# Machine-learning estimates for real and hypothetical materials (not first-principles results)

[ML-DFT-r2SCAN] CuHgAlS₃ (space group Cm, No. 8), neutral copper vacancy (V(Cu)), Cu-rich limit: defect formation enthalpy ΔHf = 0.4 eV
[ML-DFT-r2SCAN] Ti₃CoIr₂CuAl₂ (space group Amm2, No. 38): ωp = 2.0 eV
[ML-r2SCAN+rVV10] C₇H₇Br₂CuScS (space group P1̄, No. 2): mh = 11 m₀
[ML-r2SCAN with HSE06 band edges] LaGe₂/GaAs(001) interface (remark: this method failed a lab check): Schottky barrier height for electrons = 0.4 eV
[ML-r2SCAN with HSE06's shift] Si₃₀.₁Hf₃.₇Mg₃.₃O₄₆.₅N₁₆.₃ glass (remark: a learned potential made the glass; this method failed a lab check): predicted band gap energy by the Tauc method = 4.9 eV
[ML-DFT-r2SCAN] FrSi₃AsF₁₆ (space group P2₁, No. 4) (remark: without LO-TO splitting): highest optical phonon frequency at Γ = 869 1/cm
[ML-DFT-r2SCAN] BaRhCu₂ (space group R3m, No. 160): bulk modulus K = 68 GPa
[ML-DFT-r2SCAN] Al₃ZnSi₁₂Pd₃Au (space group R3̄m, No. 166) (remark: without LO-TO splitting): highest optical phonon frequency at Γ = 453 1/cm